Formula; Theory; Remark; Valence-band offset (film minus the substrate) [eV]
I-42d ZnSnAs2(110) on P213 FeSi(110); ML-r2SCAN+rVV10 with HSE06 band edges; -; 0.05
P-3m1 SnSe2(0001) on Pnnm OsSb2(010); ML-r2SCAN+rVV10 with HSE06 band edges; -; -0.23
film of rhombohedral SrCN2(01-12) on monoclinic Ca3WO6(10-1); ML-r2SCAN+rVV10 with HSE06 band edges; -; 1.23
film of trigonal MgBr2(0001) on tetragonal CuGaSe2(110); ML-r2SCAN+rVV10 with HSE06 band edges; -; -2.31
I-42d ZnSnP2(110) on R-3m GeSb2Te4(0001); ML-r2SCAN+rVV10 with HSE06 band edges; -; -0.43
film of hexagonal PbI2(0001) [4H polytype] on hexagonal ZnO(0001)A; ML-r2SCAN+rVV10 with HSE06 band edges; -; 0.67
film of cubic LiF(100) on cubic Y3Al5O12(110); ML-r2SCAN+rVV10 with HSE06 band edges; -; -3.01
film of cubic Hg3S2Cl2(100) on cubic GaAs(110); ML-r2SCAN+rVV10 with HSE06 band edges; -; -1.99
film of orthorhombic LaCrO3(100) on tetragonal CuGaSe2(101); ML-r2SCAN+rVV10 with HSE06 band edges; -; -1.77
film of trigonal Ba5Nb4O15(0001) on tetragonal Sr4As2O(001); ML-r2SCAN+rVV10 with HSE06 band edges; -; -3.44
film of cubic Li2O(111) on cubic InP(110); ML-r2SCAN+rVV10 with HSE06 band edges; -; -0.99
film of tetragonal TmOI(001) on tetragonal SrTiN2(001); ML-r2SCAN+rVV10 with HSE06 band edges; 4f levels left out; -3.11
film of cubic ZnRh2O4(100) on cubic CeO2(111); ML-r2SCAN+rVV10 with HSE06 band edges; -; 0.98
film of tetragonal BaO2(001) on orthorhombic Ca2SnO4(101); ML-r2SCAN+rVV10 with HSE06 band edges; -; 0.74
film of orthorhombic CaZrO3(100) on cubic SrS(100); ML-r2SCAN+rVV10 with HSE06 band edges; -; -1.66
film of trigonal MgI2(0001) on cubic ZnGa2O4(100); ML-r2SCAN+rVV10 with HSE06 band edges; -; 1.92